Estimated by a model fitted to DFT

| crystal | theory | remark | work of separation [J/m²] |
|---|---|---|---|
| B13C2(01-12) deposited on tantalum disulfide (0001) | ML-predicted r2SCAN+rVV10 | - | 1.89 |
| MgAu(111) deposited on chromium tetraboride (101) | ML-predicted r2SCAN+rVV10 | - | 2.1 |
| La(001) on NaCl(110) (rock salt structure) | ML-predicted r2SCAN+rVV10 | this method failed a lab check: a work of adhesion's change between two substrates | 0.59 |
| sodium tantalate (010)/thallium(0001) interface | ML-predicted r2SCAN+rVV10 | this method failed a lab check: a work of adhesion's change between two substrates | 0.47 |
| CuAu(110) deposited on hexagonal molybdenum ditelluride (0001) | ML-predicted r2SCAN+rVV10 | this method failed a lab check: work of separation | 0.93 |
| Y4C5(100) deposited on ruthenium(10-11) | ML-predicted r2SCAN+rVV10 | - | 2.43 |
| Ibam SiS2(100) on R-3 MgPdF6(01-12) | ML-predicted r2SCAN+rVV10 | - | 0.22 |
| C2/m Ni3Sn4(100) on Fm-3m VH2(111) | ML-predicted r2SCAN+rVV10 | - | 2.3 |
| arsenic(0001) deposited on titanium disilicide (010) [Fddd] | ML-predicted r2SCAN+rVV10 | - | 0.88 |
| CoPt(001) deposited on VTc(110) | ML-predicted r2SCAN+rVV10 | - | 5.04 |
| V3Sn(100) deposited on iridium oxide (110) | ML-predicted r2SCAN+rVV10 | - | 4.39 |
| Fm-3m Au(100) on Pm-3m NdCd(110) | ML-predicted r2SCAN+rVV10 | - | 2.91 |
| lithium peroxide (0001) deposited on copper aluminum diselenide (110) | ML-predicted r2SCAN+rVV10 | - | 0.6 |
| I-42d MgGeAs2(001) on P42/mnm GeO2(110) | ML-predicted r2SCAN+rVV10 | - | 1.62 |
| iridium oxide (101)/thallium(0001) interface | ML-predicted r2SCAN+rVV10 | this method has passed no lab check, and failed one on pairs that react | 1.47 |
| magnesium(10-11) deposited on YbHg(110) | ML-predicted r2SCAN+rVV10 | - | 1.64 |